Values estimated by a neural network for real and hypothetical materials (not calculations)

UFe₂H₂₅C₇N₁₃O₁₄ (Cmc2₁) was studied in ML-r2SCAN+rVV10, where its estimated energy gap equals 1.44 eV.
Within ML-r2SCAN, rhombohedral MoAlPd$_{6}$ (#166) is found to have an estimated energy gap of 0.00 eV.
orthorhombic MgAl$_{3}$Ga$_{3}$Ru$_{5}$ (#71) was studied in ML-r2SCAN, where its estimated energy gap equals 0.00 eV.
Within ML-r2SCAN, tetragonal MnPd$_{9}$Cu$_{2}$ (#123) is found to have an estimated energy gap of 0.00 eV.